Estimated by a model fitted to DFT

We ran estimated r2SCAN on the -2 state of mobile interstitial S in LiTaO3 (rhombohedral) and found that its rate-limiting migration barrier is 1.24 eV. When Cr on interstitial sites in the +2 charge state in zinc-blende InP is calculated with ML-estimated r2SCAN, the migration energy is 0.97 eV. We ran surrogate HSE06 on F in interstitial configuration in the +1 charge state in In0.5Ga0.5As, with In and Ga in alternate (001) planes (the real alloy is mostly random) and found that its hopping barrier for long-range diffusion is 1.46 eV. We ran ML-r2SCAN on Be(i) carrying total charge +2 in diamond and found that its rate-limiting migration barrier is 1.35 eV. When the Se interstitial in charge state -2 in Al2O3 (space group C2/m) (θ-phase) is calculated with ML-predicted r2SCAN, the energy barrier for diffusion (excluding formation) is 0.94 eV. When interstitial F diffusion in TiO2 (space group I41/amd) (anatase, charge +1) is calculated with surrogate r2SCAN, the hopping barrier for long-range diffusion is 1.58 eV. When Ca_i^+2 in GaP (zinc-blende) is calculated with estimated r2SCAN, the activation energy for migration is 1.4 eV. We ran ML-estimated r2SCAN on vacancy-mediated Mo diffusion in TiN (space group Fm-3m) (rock-salt, on N's site, paired with a vacancy of N) and found that its migration barrier is 3.8 eV.